Predictions of a model fitted to DFT for possibly hypothetical materials (not first-principles results)

crystal & space group & case & functional & remark & result \\
\hline
HfC(100) grown on AlAs(110) & - & - & ML-r2SCAN+rVV10 & this method failed a lab check & work of separation (WoS) 0.99 J m⁻² \\
Ag2SnOS2 & Cmc2_1, #36 & - & ML-hybrid DFT (HSE06) & - & ΔEf -0.43 eV per atom \\
Li2O(111) grown on HfS2(0001) & - & - & ML-r2SCAN+rVV10 & this method failed a lab check & work of separation (WoS) 0.34 J m⁻² \\
Mn & I-43m & dilute Sb solute & ML-DFT (r2SCAN) & - & dissolution energy from the elemental solute -0.29 eV \\
Ca3CuIrPt4O17 & P-42m, #111 & - & ML-DFT (r2SCAN) & - & ΔEf -1.21 eV per atom \\
Y3InZrN & P6_3mc, #186 & - & ML-DFT (r2SCAN) & - & B0 78 GPa \\
Ag3TiTe4 & P-43m, #215 & - & ML-r2SCAN+rVV10 & - & ΔEf -0.27 eV per atom \\
amorphous Si61C29H10 at 2.591 g/cm³ & - & - & ML-DFT (r2SCAN) & a learned potential made the glass & low-frequency dielectric constant 15.2 \\
AlAsO4 & P2/c & Ti on Al's site & an ML model of the study of a defect (r2SCAN+rVV10, against HSE06's band edges, with one trapped carrier's self-interaction removed) & further charges may be stable & defect formation energy (DFE) with EF at the center of the band gap, under defect-favoring growth conditions 0.39 eV \\
TlAs5O8 & Pc & - & ML-hybrid DFT (HSE06) & - & predicted electronic band gap 4.43 eV \\
Sc2Ni3Ru & P6_3/mmc, #194 & - & ML-DFT (PBEsol) & - & ΔEf -0.46 eV per atom \\
ZnSc2O2F4 & P4_2/mnm, #136 & - & ML-r2SCAN+rVV10 & - & predicted electronic band gap 4.62 eV \\